Y<sub>9</sub>Ta<sub>2</sub>Pd<sub>11</sub>Ru<sub>6</sub> (space group P4/mmm, #123) by ML-r2SCAN => ε<sub>2</sub>^inter(0.75 eV) 43.0
Sc6Cu5NiAg2Pt5 (space group Cmm2) by ML-r2SCAN => ε<sub>2</sub>^inter(0.75 eV) 50.3
Fe<sub>2</sub>Mo<sub>2</sub>N<sub>5</sub> (space group C2/m, #12) by ML-r2SCAN => ε<sub>2</sub>^inter(0.75 eV) 21.0
TaGaTiSi (space group F-43m, #216) by ML-r2SCAN => ε<sub>2</sub>^inter(0.75 eV) 51
PtZn<sub>2</sub>Sn<sub>2</sub>Ga<sub>2</sub> (space group C2/m, #12) by ML-r2SCAN => ε<sub>2</sub>^inter(0.75 eV) 59
In2RuMg3 (space group I-4m2) by ML-r2SCAN => ε<sub>2</sub>^inter(0.75 eV) 34.1
GaSiPd<sub>6</sub> (space group P31m, #157) by ML-r2SCAN => ε<sub>2</sub>^inter(0.75 eV) 39.6
In<sub>3</sub>Zn<sub>2</sub>Hf (space group P4/mmm, #123) by ML-r2SCAN => ε<sub>2</sub>^inter(0.75 eV) 60
SrAg<sub>5</sub>Sn<sub>13</sub>Pd<sub>9</sub> (space group R3m, #160) by ML-r2SCAN => ε<sub>2</sub>^inter(0.75 eV) 66
RuZn<sub>2</sub> (space group Immm, #71) by ML-r2SCAN => ε<sub>2</sub>^inter(0.75 eV) 25.1
La<sub>4</sub>Sb<sub>2</sub>N (space group R-3, #148) by ML-r²SCAN+rVV10 => ε<sub>2</sub>^inter(0.75 eV) 22.9
RhIrNiGa (space group F-43m) by ML-r2SCAN => ε<sub>2</sub>^inter(0.75 eV) 28.8
Ca4Au3Tl (space group Pmm2) by ML-r2SCAN => ε<sub>2</sub>^inter(0.75 eV) 44.6
Mo<sub>3</sub>Cu<sub>5</sub> (space group Amm2, #38) by ML-r2SCAN => ε<sub>2</sub>^inter(0.75 eV) 62
Ni<sub>15</sub>Ir<sub>8</sub>B<sub>6</sub> (space group Amm2, #38) by ML-r2SCAN => ε<sub>2</sub>^inter(0.75 eV) 81
Mg<sub>2</sub>Pt<sub>6</sub>B (space group Fm-3m, #225) by ML-r2SCAN => ε<sub>2</sub>^inter(0.75 eV) 24.2